Values estimated by a neural network for real and hypothetical materials (not first-principles results).

With ML-r2SCAN meta-GGA, we obtain for hexagonal ScCuSb [P6_3mc] a reflectivity (650 nm) of 48 %.
With ML-r2SCAN meta-GGA, we obtain for cubic CaPd4Cl12 [Im-3] a reflectivity (650 nm) of 38 %.
Calculations on rhombohedral Y4NiRu2Zn [R-3m] with ML-r2SCAN meta-GGA yield a reflectivity (650 nm) of 52 %.
Calculations on monoclinic TaW5C6 [C2/m] with ML-r2SCAN meta-GGA yield a reflectivity (650 nm) of 55 %.
With ML-r2SCAN+rVV10, we obtain for monoclinic Hf3P4 [Pm] a reflectivity (650 nm) of 47 %.
Calculations on orthorhombic Sr5La3Al6Tc2Sn [Pmma] with ML-r2SCAN meta-GGA yield a reflectivity (650 nm) of 51 %.
Calculations on monoclinic NbIr3Hf2 [P2/c] with ML-r2SCAN meta-GGA yield a reflectivity (650 nm) of 52 %.
With ML-r2SCAN meta-GGA, we obtain for Y2Pd5Bi [I4/mmm] a reflectivity (650 nm) of 51 %.
With ML-r2SCAN meta-GGA, we obtain for V5W3 [Cmmm] a reflectivity (650 nm) of 57 %.
With ML-r2SCAN meta-GGA, we obtain for monoclinic Mg8RhZn2 [C2/m] a reflectivity (650 nm) of 72 %.
Calculations on cubic Ca4Sc6NiAg2Pd7 [P-43m] with ML-r2SCAN meta-GGA yield a reflectivity (650 nm) of 62 %.
With ML-r2SCAN meta-GGA, we obtain for tetragonal Ti3TaRh12 [P4/mmm] a reflectivity (650 nm) of 63 %.
Calculations on orthorhombic MgPdO2Sc [Cmcm] with ML-r2SCAN meta-GGA yield a reflectivity (650 nm) of 37 %.
With ML-r2SCAN meta-GGA, we obtain for cubic LiPd7 [Fm-3m] a reflectivity (650 nm) of 74 %.
Calculations on Mg24Ta2Pd6Ru3W6 [P2/m] with ML-r2SCAN meta-GGA yield a reflectivity (650 nm) of 58 %.
With ML-r2SCAN+rVV10, we obtain for hexagonal CuZnAuSnSe4 [P6_3/mmc] a reflectivity (650 nm) of 28 %.